# Surrogate-model predictions for materials that may not exist (not first-principles results)

Calculations on the (311) facet of Cs8Cu16AuV7Se32 (P1) (from the bulk band edges) with ML-r2SCAN+rVV10 yield an ionization potential (IP) of 4.68 eV.
With ML-r2SCAN, we obtain for Mg5In (P-62m) a predicted energy band gap of 0.00 eV.
With ML-r2SCAN, we obtain for cadmium aluminum sulfide (CdAl2S4) (I-4) an ε_elec from r2SCAN of 4.62.
Calculations on the (112) facet of W2SnGa2 (Immm) with an ML model of the study of adsorption in HSE06 (starting from r2SCAN's structures) yield a HSE06 ΔE_ads(O) of -0.91 eV.
With ML-r2SCAN, we obtain for amorphous Al56B44 oxynitride with 5% N (remark: a learned potential made the glass) a total dielectric constant (electronic + ionic) of 6.41.
With ML-HSE06, we obtain for Ca4Al7GaSi4O24 (P63/m) a static k value of 11.1.
Calculations on CdZn2Si3As6 (Fdd2) with ML-r2SCAN yield an ε_elec from r2SCAN of 11.3.
With ML-r2SCAN, we obtain for Ta3Nb on amorphous HfO2 with 2 O/nm² between them (remark: a learned potential made the glass; this method failed a lab check) an effective work function of 3.83 eV.
Calculations on Y3Fe2Pd2CuAl (Amm2) with ML-r2SCAN yield a bulk elastic modulus of 96 GPa.
Calculations on the (1-10) facet of Th2Lu2Hf5P10 (P-1) with ML-r2SCAN yield a work function Φ of 3.70 eV.
Calculations on the In0.625Al0.375As0.6875P0.3125/GaSb heterojunction (substrate: InAs(001)) with ML-HSE06+SOC (remark: this method failed a lab check) yield a CBO (GaSb relative to In0.625Al0.375As0.6875P0.3125) of 0.35 eV.
Calculations on Rh on β-Ga2O3(010) with ML-r2SCAN yield an interface energy per unit area of 2.44 J/m².
With ML-r2SCAN with HSE06 band edges, we obtain for a Pb monovacancy in Cs3KCd2Pb2 (Pm) (in the growth limit that most favours this defect) (remark: further charges may be stable) a midgap formation energy of 0.81 eV.
Calculations on cubic K2O (110) deposited on tetragonal ZnSiAs2 (110) with ML-r2SCAN+rVV10 (remark: this method failed a lab check) yield an ideal work of separation of 1.36 J/m².
Calculations on GeIrO4 (I-4) with ML-r2SCAN yield a predicted energy band gap of 0.60 eV.
Calculations on La2PbTe (Cmmm) with ML-r2SCAN yield a formation energy per atom of -1.33 eV/atom.